Machine-learning estimates, not calculations

Na3AgO2(110) (Ibam)/LaOF(001) (P4/nmm)
functional: ML-r2SCAN+rVV10
interfacial work of separation: 1.17 J/m^2

Ru2Si(001) (Pnma)/CuInS2(101) (I-42d)
functional: ML-r2SCAN+rVV10
remark: this method failed a lab check: work of separation
interfacial work of separation: 1.93 J/m^2